A fitted model's guesses for real and hypothetical materials:

We ran ML-r2SCAN on hexagonal Tc4InSiN2 (space group P-6m2) and found that its real relative permittivity (n² − k²) at 633 nm is 2.1.
We ran ML-r2SCAN on monoclinic Lu9Zr6Fe3O32 (space group P21) and found that its electron DOS effective mass is 8.1 m0.